Estimates, from a fitted model

# ML-estimated high-frequency relative permittivity; ML-estimated Debye temperature [kelvins]; ML-estimated band gap [eV]; ML-estimated shear modulus G [gigapascals]; ML-estimated formation energy [eV atom⁻¹]
Sn0.97Eu0.03Ge3S4 (R3m): 13 249 1.3 18.7 -0.41
CsFeHg2Mo3O12: 4.0 222 2.1 18.0 -1.7
Nb2SrS5: 10 294 0.9 32.7 -1.5
Al0.28In0.04Ga0.578Ge0.102N: 4.8 646 3.6 106 -0.9
Nd1.9Bi0.1Ru2O7: 7.4 454 0.34 73 -2.4
Sm0.96Eu0.04N0.94: 11 412 1.2 93 -1.7
Cu2BaCs6GeS7: 4.0 166 2.6 10.4 -1.3
InCl3: 3.2 166 5.1 7.8 -1.4